crystal & functional & remark & n-type Schottky barrier height [eV] \\
\hline
Cu(110)/1L MoSi2N4 junction & ML-r²SCAN+rVV10 with HSE06 band edges & this method failed a lab check & 0.0 \\
VTe2/1L ZrS3 junction & ML-r²SCAN+rVV10 with HSE06 band edges & this method failed a lab check & 0.3 \\
As(01-12)/1L PdS2 junction & ML-r²SCAN+rVV10 with HSE06 band edges & this method failed a lab check & 0.6 \\
Ag(100)/1L PtS2 junction & ML-r²SCAN+rVV10 with HSE06 band edges & this method failed a lab check & 0.8 \\
In(101)/1L phosphorene junction & ML-r²SCAN+rVV10 with HSE06 band edges & this method failed a lab check & 0.3 \\
Nb2CS2/1L ZrS3 junction & ML-r²SCAN+rVV10 with HSE06 band edges & this method failed a lab check & 1.0 \\
TiSe2/1L MoSe2 junction & ML-r²SCAN+rVV10 with HSE06 band edges & this method failed a lab check & 1.5 \\
NbC(100)/1L PdSe2 junction & ML-r²SCAN+rVV10 with HSE06 band edges & this method failed a lab check & 0.7 \\
TiN(110)/1L GeS junction & ML-r²SCAN+rVV10 with HSE06 band edges & this method failed a lab check & 1.2 \\
NbS2/1L MoSi2N4 junction & ML-r²SCAN+rVV10 with HSE06 band edges & this method failed a lab check & 2.0 \\
monolayer SnO on Pd(110) & ML-r²SCAN+rVV10 with HSE06 band edges & this method failed a lab check & 2.2 \\
monolayer phosphorene on Ir(111) & ML-r²SCAN+rVV10 with HSE06 band edges & this method failed a lab check & 0.4 \\
monolayer MoSi2N4 on HfN(100) & ML-r²SCAN+rVV10 with HSE06 band edges & this method failed a lab check & -0.1 \\
CoSi2(110)/1L PtS2 junction & ML-r²SCAN+rVV10 with HSE06 band edges & this method failed a lab check & 1.1 \\
Ni(100)/1L SnS junction & ML-r²SCAN+rVV10 with HSE06 band edges & this method failed a lab check & 0.7 \\
Ta(110)/1L ZrS3 junction & ML-r²SCAN+rVV10 with HSE06 band edges & this method failed a lab check & 0.0 \\
Pb(100)/1L MoSSe (S side down) junction & ML-r²SCAN+rVV10 with HSE06 band edges & this method failed a lab check & 0.3 \\
Ag(100)/1L WSSe (Se side down) junction & ML-r²SCAN+rVV10 with HSE06 band edges & this method failed a lab check & 0.8 \\
monolayer phosphorene on TiSe2 & ML-r²SCAN+rVV10 with HSE06 band edges & this method failed a lab check & 1.3 \\
Mo(110)/1L MoS2 junction & ML-r²SCAN+rVV10 with HSE06 band edges & this method failed a lab check & 0.8 \\
monolayer MoTe2 on Bi(0001) & ML-r²SCAN+rVV10 with HSE06 band edges & this method failed a lab check & 0.3 \\
Pt(111)/1L SnSe2 junction & ML-r²SCAN+rVV10 with HSE06 band edges & this method failed a lab check & 0.1 \\
TiN(110)/1L phosphorene junction & ML-r²SCAN+rVV10 with HSE06 band edges & this method failed a lab check & 0.4 \\